A fitted model's guesses (not first-principles results).

Crystal	Symmetry	Case	Functional	Remark	Result
rhombohedral KNdS$_2$(0001) on top of rock-salt magnesium oxide (100), coincidence cell 2	-	-	ML-r²SCAN+rVV10	this method failed a lab check	work of separation 0.20 J/m²
(11-22)-oriented trigonal Mo$_5$Fe surface	P-3m1	-	ML-r²SCAN+rVV10	-	work function 4.15 eV
rhombohedral Ca$_3$CdSe$_4$	R3m	-	ML-r²SCAN and r²SCAN+rVV10	-	static dielectric constant 6.9
Fm-3m RbH(100) on I4/mmm Rb2HgO2(001)	-	-	ML-r²SCAN+rVV10 with HSE06 band edges	-	valence offset (film less substrate) 0.63 eV
barium zirconate/BiSc$_{0.25}$Lu$_{0.75}$O$_3$ heterostructure grown on BiLuO$_3$(001)	-	-	an ML model of a dielectric-dependent hybrid with spin–orbit coupling	this method failed a lab check	hole barrier from the first layer into the second -1.13 eV
NbOsSe$_4$ (2L)	-	-	ML-r²SCAN+rVV10	this method failed a lab check	work of separation 0.366 J/m²
monoclinic BaPbAl$_4$O$_2$(BO$_3$)$_4$	P2$_1$/m	-	ML-DFT-r2SCAN	-	static dielectric constant 7.4
tantalum nitride (100) contact to bismuth oxybromide monolayer	-	-	ML-r²SCAN+rVV10 with HSE06 band edges	this method failed a lab check	electron barrier -0.81 eV
hexagonal zinc(0001)/cubic strontium sulfide (100) Schottky contact	-	-	ML-r²SCAN+rVV10 with HSE06 band edges	this method failed a lab check	electron barrier 1.14 eV
Zn4AgAuO6	Cmcm	O vacancy	ML-r²SCAN with HSE06 band edges	further charges may be stable	transition level above valence band (+1/0) 0.78 eV
CaZrO3/KNbO3 on PrScO3(001)	-	-	an ML model of a dielectric-dependent hybrid with spin–orbit coupling	this method failed a lab check	hole barrier from the first layer into the second -0.59 eV
interface between PdLa and alumina	-	-	ML-DFT-r2SCAN	a learned potential made the glass; this method failed a lab check	effective work function 3.39 eV
AlGaAs (Al content 31.25%)/AlGaAs (Al content 43.75%) heterostructure grown on AlAs(001)	-	-	ML-HSE06 with spin–orbit coupling	this method failed a lab check	hole barrier from the first layer into the second 0.08 eV
IrLa on amorphous ZrO2 with 2 O/nm² between them	-	-	ML-DFT-r2SCAN	a learned potential made the glass	unrelaxed work of separation 3.49 J/m²
rhombohedral ZnBe$_4$S$_5$	R3m	-	ML-DFT-r2SCAN	-	formation energy -1.15 eV/atom
orthorhombic Ti$_4$VCr$_3$	Pmmm	-	ML-DFT-r2SCAN	-	formation energy 0.06 eV/atom
P63/mmc Ru(10-10) on P-3m1 SrMg2N2(0001)	-	-	ML-r²SCAN+rVV10 with HSE06 band edges	this method failed a lab check	electron barrier 1.66 eV
Se in Cu at 500 K	-	-	ML-DFT-r2SCAN	-	free energy of segregation to grain boundaries -0.83 eV
tetragonal FrSbF$_4$	I4/mcm	-	ML-DFT-r2SCAN	-	hole mass 6.5 m_e
orthorhombic Pd$_5$Zn$_2$Al	Pmm2	-	ML-DFT-r2SCAN	-	predicted band gap 0.00 eV
Pd5ZnP	P4/mmm	-	ML-DFT-r2SCAN	-	resistivity at 300 K 12.2 μΩ cm
In0.75Ga0.25As/GaAs on In0.375Al0.625As(001)	-	-	ML-HSE06 with spin–orbit coupling	this method failed a lab check	hole barrier from the first layer into the second 0.01 eV
rhombohedral Cr$_2$(SN$_2$)$_3$	R-3c	-	ML-r²SCAN and HSE06	-	electronic permittivity 6.54
(130)-oriented orthorhombic ZrNp$_2$S surface	Cmcm	-	an ML model of the study of adsorption in HSE06 (starting from r²SCAN's structures)	-	adsorption energy of N by HSE06 -2.68 eV
K-terminated potassium magnesium fluoride (001) (cubic perovskite type)/palladium(001) interface	-	-	ML-r²SCAN+rVV10 with HSE06 band edges	-	electron barrier 5.69 eV
triclinic NbGeSb$_2$F$_{15}$	P-1	-	ML-r²SCAN and r²SCAN+rVV10	-	static dielectric constant 10.7
LiH2AsO4	Pna21	-	ML-DFT-HSE06	-	predicted band gap 6.24 eV
amorphous Sb87Mg13 oxynitride with 27% N	-	-	ML-DFT-r2SCAN	a learned potential made the glass	formation energy -1.38 eV/atom
rhombohedral CsTlSe$_2$	R3	-	ML-DFT-r2SCAN	-	electronic permittivity 5.56
La2MgTiO6	P21	-	ML-DFT-r2SCAN	-	static dielectric constant 30.4
interface between Rh$_3$Mn and zirconia, with 7 O/nm² at the interface	-	-	ML-DFT-r2SCAN	a learned potential made the glass; this method failed a lab check	effective work function 5.48 eV
RbGaSi7S12	P1	-	ML-DFT-PBEsol	-	bulk modulus 12.7 GPa